Throughout this document, values are a machine-learned model's estimates of what the named functional would produce, not calculations or measurements. Some random noise has been added.

Within the estimated HSE06 approximation, the binding energy of the complex for neutral pair from neutral constituents (positive if bound) for interstitial Zr next to interstitial Al in 2H-WS2 takes the value about 0.4 eV.
Estimated HSE06 pairing energy (neutral pair from neutral constituents, positive = bound) for a vacancy of O next to interstitial Ag in Si2N2O (Cmc21): about 2.31 eV.
The estimated HSE06 value of the Eb (neutral defects, energy cost of separating the pair) for the (Sc_i–Ta_Ga) defect complex in AsGa is 0.78 eV.
Within estimated HSE06, the E$_{bind}$ (neutral pair from neutral constituents, positive = bound) for a Sb-on-In substitution paired with a Sb-on-In substitution in cubic indium oxide comes to -0.7 eV.
Applied to the (Hf_Ge + Ba_Ge) complex in rutile GeO₂, estimated HSE06 gives the binding energy of the complex for neutral pair from neutral constituents (> 0 is attractive) as about 0.06 eV.
Density functional theory with estimated HSE06 puts the complex binding energy for neutral defects (energy cost of separating the pair) for a Cl–Li defect pair (Cl_C–Li_i) in zinc-blende SiC at about 0.4 eV.
Note on H(O)-As(Zr) in zirconium(IV) silicate (ZrSiO4) (I41/amd): Eb for neutral pair from neutral constituents (> 0 is attractive) with estimated HSE06 is 4.0 eV.
Within estimated HSE06, the binding energy (positive if they attract) (between neutral defects) for the Zn–B complex (Zn_Si–B_Si) in beta-Si₃N₄ comes to 1.3 eV.
For the E_bind (isolated defects minus complex) for neutral defects of a nearest-neighbor F_O–W_i pair in tetragonal SrTiO3 (No. 140), estimated HSE06 yields about -0.59 eV.
For reference, the estimated HSE06 E$_b$ (positive means attraction) for neutral defects for a defect pair of O-site As and interstitial Li in rhombohedral perovskite lanthanum aluminum oxide is about 3.8 eV.
